Estimates for ideal, clean interfaces

Mo (110) on top of CdZnTe2 (112) [zincblende (110)] by surrogate r2SCAN+rVV10 (remark: this method failed a lab check: work of separation) => interfacial work of separation 2.04 J/m2
Th (110) on top of Cr2AlC (0001) by surrogate r2SCAN+rVV10 => interfacial work of separation 3.12 J/m2
Os (0001) in contact with corundum-structured Ga2O3 (11−20) by surrogate r2SCAN+rVV10 (remark: this method failed a lab check: a work of adhesion's change between two substrates) => interfacial work of separation 2.14 J/m2
Re (0001) in contact with Ta-terminated Ta2N (10−11) by surrogate r2SCAN+rVV10 (remark: this method has passed no lab check, and failed one on pairs that react) => interfacial work of separation 4.98 J/m2
Li (100) on top of YPt2 (110) by surrogate r2SCAN+rVV10 => interfacial work of separation 2.52 J/m2
TaB2 (10-11) on top of Bi (0001) by surrogate r2SCAN+rVV10 => interfacial work of separation 0.86 J/m2
I41/amd ScPO4(110) on Fm-3m CaS(100) by surrogate r2SCAN+rVV10 => interfacial work of separation 0.45 J/m2
Ti2O (01-11) on top of ScB12 (111) by surrogate r2SCAN+rVV10 => interfacial work of separation 6.18 J/m2